Estimates, from a fitted model

For each compound: ML-estimated band gap [eV]; ML-estimated Debye temperature θ_D [K]; ML-estimated average volume per atom [Å³]; ML-estimated thermal conductivity [W/mK]
ZnS0.1Te0.9 2.20 230 27.2 4.59
RbSnCl3 (rubidium tin trichloride) 3.45 161 32.2 0.65
Cs2ZrBr2Cl4 4.05 145 32.8 0.56
Sr2Si7O16 7.35 624 11.97 2.43
Zn0.6Cd0.4Se (zinc cadmium selenide) 2.18 227 24.8 3.10
La2CuBiS5 (lanthanum copper bismuth sulfide) 1.34 267 22.6 0.79
Sm4Pb7Se13 (samarium lead selenide) 0.71 188 27.9 0.80
Br21Cs9LaTl3 2.83 108 41.6 0.334
Eu3TlH2S 1.15 199 23.1 1.29
Sm5Ag3S9 (samarium silver sulfide) 2.20 244 23.1 1.08
monoclinic HAuO2 (P21/c) 2.13 236 11.15 6.2
Li3SmS2.96O0.04 3.21 383 18.47 2.13
Al1.9Ga0.1O3 (aluminum gallium oxide) 8.28 960 8.74 13.5
Cs2Te2PdSe6 1.37 141 32.3 0.59
trigonal BaAg2Si0.49Sn0.51Se4 (P31) 1.66 171 27.0 0.364
Cu3P0.85Sb0.15S4 2.06 333 17.94 2.08